ML estimates (not simulated directly)

When a-Ta₀.₄₈Si₀.₄₂Nb₀.₁O₂.₂₉ is calculated with ML-r²SCAN+rVV10 (remark: a learned potential made the glass), the elastic modulus (E) is 74 GPa.
We ran ML-r²SCAN+rVV10 with HSE06 band edges on P3̄m1 SrZn₂As₂ (0001) on a R3̄m KErTe₂ (0001) substrate, lattice match 2 (remark: 4f levels left out) and found that its valence band offset (film relative to the substrate) is -1.07 eV.
When a-W₀.₃₈In₀.₃Ge₀.₂₇P₀.₀₅O₂.₂₅₅ is calculated with ML-DFT (r2SCAN) (remark: a learned potential made the glass), the static relative permittivity εr is 9.7.
When F_O in hexagonal YInO₃ (yttrium indate) in P6₃cm is calculated with ML-r²SCAN with HSE06 band edges (remark: further charges may be stable), the (0/+) donor level above the valence band is 3.49 eV.
We ran ML-r²SCAN with HSE06 band edges on Hᵢ in trigonal VNbBaO₆ in P3̄1c (remark: further charges may be stable) and found that its (0/+) donor level above the valence band is 2.55 eV.
When Ca₅Ag₃ on AlGaAs₂ (001) is calculated with ML-r²SCAN with HSE06 band edges (remark: this method failed a lab check), the n-type Schottky barrier height is 0.51 eV.
When cubic GaCuNbY in F4̄3m is calculated with ML-r²SCAN+rVV10, the E_f is -0.18 eV per atom.
We ran ML-r²SCAN+rVV10 on the (111̄) surface of monoclinic In₂AgSbTe₂ in Cm and found that its ionisation energy is 5.11 eV.
When P-6m2 WC(11-20) on P63/mmc AuSn(0001), fit 2 is calculated with ML-r²SCAN+rVV10 (remark: this method failed a lab check), the work of separation is 2.71 J/m^2.
We ran ML-r²SCAN+U on trigonal WRh₂In₂O₇ in P31m and found that its E_f is -1.45 eV per atom.
When ZrTaCo in Fddd is calculated with ML-DFT (r2SCAN), the room-temperature resistivity is 108 μΩ-cm.
We ran ML-r²SCAN+rVV10 on SrCd7C32O32 in R3 and found that its E_f is -0.82 eV per atom.
When orthorhombic Mo₂SnO₂F₁₀ in Amm2 is calculated with ML-r²SCAN+U+rVV10, the predicted bandgap is 2.53 eV.
We ran ML-HSE06 + spin-orbit coupling on Al0.5Ga0.5P/GaAs on GaP(001) (remark: this method failed a lab check) and found that its valence band offset (first layer relative to the second layer) is -1.02 eV.
We ran ML-hybrid DFT (HSE06) on CuS in C2/m and found that its predicted bandgap is 0.00 eV.
When the (110) surface of monoclinic HgBF₅ in C2/c (from the bulk band edges) is calculated with ML-hybrid DFT (HSE06), the ionisation energy is 10.53 eV.